Neural-network predictions for materials that may not exist (not simulated directly):

Compound  Symmetry  System  Method  Result
Hg$_{2}$SiSe$_{4}$  Pnma  -  ML-r2SCAN  mean lattice thermal conductivity with one isotope of each element at 300 K by the Boltzmann equation in r2SCAN 0.50 W/(m K)
CuNiVO4  Cmcm  at 300 K  ML-r2SCAN+U  isotopically pure lattice thermal conductivity 4.0 W/(m K)
Cs$_{3}$Nb(O$_{2}$)$_{4}$  R-3c  at T = 300 K  ML-r2SCAN  isotopically pure lattice thermal conductivity 0.72 W/(m K)
Sr$_{2}$YTaO$_{6}$  P2$_{1}$/c  -  ML-r2SCAN  mean lattice thermal conductivity with one isotope of each element at 300 K by the Boltzmann equation in r2SCAN 3.11 W/(m K)
Bi$_{2}$O$_{2}$S  P-3m1  -  ML-r2SCAN+rVV10  mean lattice thermal conductivity with one isotope of each element at 300 K by the Boltzmann equation in r2SCAN 2.72 W/(m K)
Na$_{5}$SnP$_{3}$  P2$_{1}$/c  at T = 300 K  ML-r2SCAN  isotopically pure lattice thermal conductivity 0.83 W/(m K)
BeGeAs2  I-42d  at 300 K  ML-r2SCAN+rVV10  isotopically pure lattice thermal conductivity 55 W/(m K)
Mg$_{2}$SeO$_{5}$  C2/c  temperature: 300  ML-r2SCAN  mean lattice thermal conductivity with one isotope of each element at 300 K by the Boltzmann equation in r2SCAN 10.6 W/(m K)
CuInTeS  Cc  at T = 300 K  ML-r2SCAN  isotopically pure lattice thermal conductivity 6.4 W/(m K)
SrTeO$_{3}$  C2  at T = 300 K  ML-r2SCAN  isotopically pure lattice thermal conductivity 0.98 W/(m K)
ordered Mg$_{0.5}$Cd$_{0.5}$O  P4/mmm  -  ML-r2SCAN  mean lattice thermal conductivity with one isotope of each element at 300 K by the Boltzmann equation in r2SCAN 8.0 W/(m K)
KCuP$_{2}$Se$_{5}$  P2$_{1}$/c  at T = 300 K  ML-r2SCAN+rVV10  isotopically pure lattice thermal conductivity 0.48 W/(m K)
Sr2TeS  P3m1  -  ML-r2SCAN+rVV10  mean lattice thermal conductivity with one isotope of each element at 300 K by the Boltzmann equation in r2SCAN 3.5 W/(m K)
Sr$_{3}$WO$_{6}$  Cmmm  at T = 300 K  ML-r2SCAN  isotopically pure lattice thermal conductivity 4.0 W/(m K)
LaPaO$_{4}$  I222  at T = 300 K  ML-r2SCAN  isotopically pure lattice thermal conductivity 5.9 W/(m K)
YLaS$_{3}$  Cc  at T = 300 K  ML-r2SCAN+U  isotopically pure lattice thermal conductivity 1.41 W/(m K)
Rb$_{3}$BAs$_{2}$  C2/c  -  ML-r2SCAN  mean lattice thermal conductivity with one isotope of each element at 300 K by the Boltzmann equation in r2SCAN 0.55 W/(m K)
BeGe$_{3}$O$_{4}$  R3m  -  ML-r2SCAN+rVV10  mean lattice thermal conductivity with one isotope of each element at 300 K by the Boltzmann equation in r2SCAN 10.8 W/(m K)
BeHf$_{2}$O$_{5}$  Pmma  temperature: 300  ML-r2SCAN  mean lattice thermal conductivity with one isotope of each element at 300 K by the Boltzmann equation in r2SCAN 10.4 W/(m K)
AgCuCdSiTe$_{4}$  I-4  at T = 300 K  ML-r2SCAN+rVV10  isotopically pure lattice thermal conductivity 1.96 W/(m K)
AgCuVO$_{4}$  Pnma  at T = 300 K  ML-r2SCAN  isotopically pure lattice thermal conductivity 1.73 W/(m K)
In2GeSe5  Pnma  -  ML-r2SCAN  mean lattice thermal conductivity with one isotope of each element at 300 K by the Boltzmann equation in r2SCAN 1.19 W/(m K)
Mg$_{3}$Ga$_{2}$Se$_{6}$  R3  at T = 300 K  ML-r2SCAN+rVV10  isotopically pure lattice thermal conductivity 4.5 W/(m K)
MgScInSe$_{4}$  Imma  at T = 300 K  ML-r2SCAN  isotopically pure lattice thermal conductivity 5.3 W/(m K)